Estimated by a model fitted to DFT

cuprite (Cu2O), Cl-on-O substitution with one K atom in an interstitial position as its nearest neighbour by ML-HSE06 (remark: shallow levels aren't counted) -> +2/0 charge-state transition energy above the VBM 0.75 eV
rock-salt MgO, complex of substitutional C on the O site and Sn at a site normally held by Mg at nearest-neighbour separation by ML-estimated HSE06 -> binding energy of the neutral pair 5 eV
monoclinic ZrO2, complex of As in place of one Zr atom and a P_Zr substitution by estimated HSE06 (remark: shallow levels aren't counted) -> ε(+3/+2) − E_V 0.28 eV
wurtzite GaN, Te on N's site next to interstitial O by estimated HSE06 -> neutral complex dissociation energy 1.15 eV
cassiterite (SnO2), Lu substituting for Sn next to interstitial H by ML-estimated HSE06 (remark: shallow levels aren't counted) -> transition level above valence band (+1/0) 0.37 eV
Al2O3, S in interstitial configuration in charge state +2, θ-phase by ML-predicted r2SCAN -> migration barrier 0.78 eV
wurtzite AlN, Ga_Al-Ni_i complex by ML-predicted HSE06 -> charge-conserving binding energy for Ga_Al(0) + Ni_i(0) → Ga_Al–Ni_i(0) 0.12 eV
monoclinic HfO2, K on Hf's site next to Nb on Hf's site by ML-HSE06 -> E_B (neutral) 3.24 eV
molybdenite (MoS2) (space group P63/mmc), complex of substitutional Sc on the Mo sublattice and a vacancy on the S site by ML-predicted HSE06 -> pair binding energy at total charge -1 0.41 eV
silicon, extra, interstitial Mn atom beside Sn at a Si site by ML-HSE06 (remark: shallow levels aren't counted) -> +1/0 thermodynamic level (from VBM) 1.03 eV
bixbyite In2O3, substitutional C on the O sublattice paired with a Cr interstitial by ML-HSE06 (remark: shallow levels aren't counted) -> transition level above valence band (+8/+6) 0.71 eV
fluorite CeO2, nearest-neighbor pair of substitutional Ba on the Ce sublattice and substitutional B on the Ce sublattice by estimated HSE06 (remark: shallow levels aren't counted) -> energy of the 0/-1 transition below the conduction band bottom 2.48 eV